# Properties predicted by machine learning for materials that may not exist

Cmcm VB(010)/C2/m Ni3Sn4(100) interface, coincidence cell 4 | ML-r2SCAN+rVV10 (remark: this method failed a lab check) | work of separation W_sep: 4.0 J m⁻²
Im-3m Na(110) on Fm-3m Au(111), fit 2 | ML-r2SCAN+rVV10 (remark: this method failed a lab check) | work of separation W_sep: 1.6 J m⁻²
P21/m TaSe3(001)/P63/mmc Ho(10-11) interface | ML-r2SCAN+rVV10 (remark: this method failed a lab check) | work of separation W_sep: 3.1 J m⁻²
Fm-3m LuN(100)/Pbam Ti9Se2(100) interface | ML-r2SCAN+rVV10 (remark: this method failed a lab check) | work of separation W_sep: 2.0 J m⁻²
P213 CoSi(111)/Pna21 MgGeN2(010) interface | ML-r2SCAN+rVV10 (remark: this method failed a lab check) | work of separation W_sep: 2.6 J m⁻²
P-3m1 Sc2C(0001)/Fm-3m Yb(100) interface | ML-r2SCAN+rVV10 (remark: this method failed a lab check) | work of separation W_sep: 1.7 J m⁻²
Pnma NiGe(001)/P63/mmc Mo2GaC(0001) interface | ML-r2SCAN+rVV10 (remark: this method failed a lab check) | work of separation W_sep: 3.9 J m⁻²
Pm-3m SrZrO3(100) on P21/c As2S3(010) | ML-r2SCAN+rVV10 (remark: this method failed a lab check) | work of separation W_sep: 0.5 J m⁻²